{"formula": "KOsOBr4", "sg": "C2/m", "xc": "ML-r²SCAN+rVV10", "hole effective mass mp* [mₑ]": 0.77}
{"formula": "In3Ga2F9", "sg": "R-3c", "xc": "ML-r²SCAN", "hole effective mass mp* [mₑ]": 5.7}
{"formula": "C6H4O2NBr", "sg": "P-1", "xc": "ML-r²SCAN+rVV10", "hole effective mass mp* [mₑ]": 4.9}
{"formula": "SrCu2GeSeS3", "sg": "P1", "xc": "ML-r²SCAN+rVV10", "hole effective mass mp* [mₑ]": 0.81}
{"formula": "NH4CH2O2N", "sg": "Ibam", "xc": "ML-r²SCAN+rVV10", "hole effective mass mp* [mₑ]": 5.9}
{"formula": "BiCu4Al7O16", "sg": "P2/m", "xc": "ML-r²SCAN+U", "hole effective mass mp* [mₑ]": 4.5}
{"formula": "Na2CoGeS4", "sg": "Pc", "xc": "ML-r²SCAN", "hole effective mass mp* [mₑ]": 7.5}
{"formula": "Mg2As2O5", "sg": "P-1", "xc": "ML-r²SCAN", "hole effective mass mp* [mₑ]": 2.69}
{"formula": "BaAl2ZrO6", "sg": "C2/c", "xc": "ML-r²SCAN", "hole effective mass mp* [mₑ]": 3.17}
{"formula": "BaV2GeTeO10", "sg": "C2/m", "xc": "ML-r²SCAN", "hole effective mass mp* [mₑ]": 3.6}
{"formula": "NaMgAgO4", "sg": "P-1", "xc": "ML-r²SCAN", "hole effective mass mp* [mₑ]": 3.8}
{"formula": "C4H3AgN2O", "sg": "P21/c", "xc": "ML-r²SCAN+rVV10", "hole effective mass mp* [mₑ]": 3.17}
{"formula": "LiHgBr3", "sg": "Pnma", "xc": "ML-r²SCAN+rVV10", "hole effective mass mp* [mₑ]": 2.12}
{"formula": "KMnSn3O8", "sg": "P-1", "xc": "ML-r²SCAN+U+rVV10", "hole effective mass mp* [mₑ]": 7.0}
{"formula": "Mg(HCrO4)2", "sg": "P21/c", "xc": "ML-r²SCAN", "hole effective mass mp* [mₑ]": 8.0}
{"formula": "Rb4RuO5", "sg": "C2", "xc": "ML-r²SCAN", "hole effective mass mp* [mₑ]": 22.2}